These calculated values have been blurred a little, so none is exact.

The approximate r²SCAN prediction for the lowest energy found relative to the nearest pair (charge +4, 4.57 Å apart) of Sn incorporated on the Zn sublattice complexed with an O vacancy defect in wurtzite zinc oxide (P6$_{3}$mc, No. 186) (remark: Sn_Zn–v_O(+4) may not be converged) is -0.84 eV.
The activation energy of diffusion for vacancy-mediated Ni diffusion on the Cu sublattice in copper (Fm$\bar{3}$m, No. 225, fcc), according to approximate r²SCAN, is about 2.9 eV.
For P6$_{3}$/mmc Pt$_{2}$B(10$\bar{1}$0) on Pm$\bar{3}$m PbTiO$_{3}$(100) (remark: this method failed a lab check: work of separation), the approximate r2SCAN+rVV10 work of separation is 1.87 J/m².
For reference, the approximate r2SCAN+rVV10 with HSE06 band edges electron barrier from the lower sheet into the upper for BiITe on PtSe2 is -0.41 eV.
In the case of the In dopant occupying Si site 1 in layer 3 of an amorphous Ti$_{0.50}$(Si,Ge)0.50 contact to Si$_{0.5}$Ge$_{0.5}$ (2 Ge and 2 Si nearest neighbors, sample 10), the segregation energy from the bulk from approximate r2SCAN (VASP, relaxed) is -0.24 eV.
With approximate HSE, the transition level above valence band (-1/-2) for Te incorporated on the As sublattice complexed with a Ga vacancy defect in CuAu-I ordered In$_{0.5}$Ga$_{0.5}$As (compositionally ordered alloy) is 0.4 eV.
The short answer is that the approximate r2SCAN+rVV10 with HSE06 band edges electron barrier from the lower sheet into the upper for a ZrSe$_{2}$/MoTe$_{2}$ heterobilayer is -1.04 eV.
Within approximate HSE, the binding energy (positive if they attract) (Ge_La(+1) + N_O(+5) → Ge_La–N_O(+6)) for Ge incorporated on the La sublattice complexed with N incorporated on the O sublattice in hexagonal lanthanum oxide (remark: Ge_La–N_O(+6) may not be converged; the host may rearrange around N_O(+5); N_O(+5) may not be converged) comes to about 1.0 eV.
The approximate r²SCAN result for the migration barrier (within the (0 0 1) plane) of interstitial N (N$_\text{i}$) diffusion in lithium tantalate (R3c, No. 161, rhombohedral, q=+3) is 0.50 eV.
The hole barrier from the first layer into the second that approximate HSE06+SOC assigns to the junction between In$_{0.5}$Ga$_{0.5}$As$_{0.9375}$Sb$_{0.0625}$ and Al$_{0.625}$Ga$_{0.375}$As$_{0.3125}$Sb$_{0.6875}$, strained to In$_{0.6875}$Al$_{0.3125}$As (001) is about 0.0 eV.
If you need the binding energy (positive if they attract) (between neutral defects) for Sc incorporated on the Hf sublattice complexed with Sn incorporated on the Hf sublattice in monoclinic hafnium oxide, approximate HSE gives about -0.1 eV.
With approximate r²SCAN, the migration barrier (along [0 1 0]) for interstitial F (F$_\text{i}$) diffusion in nickel monosilicide (Pnma, No. 62, orthorhombic) is about 0.20 eV.
In approximate HSE, the partition energy (inside Al0.5Ga0.5As less inside GaAs) associated with an interstitial copper atom at the interface of Al$_{0.5}$Ga$_{0.5}$As grown on (001)-oriented GaAs (sheet concentration of 1.56×10¹⁴ atoms/cm²) is -0.36 eV.
Using approximate HSE, we find that the binding energy (positive if they attract) (between neutral defects) for a vacancy of P next to interstitial H in zinc-blende GaP (F-43m) (remark: v_P–H_i can rearrange into a lower defect; v_P can rearrange into a lower defect) is about 2.20 eV.
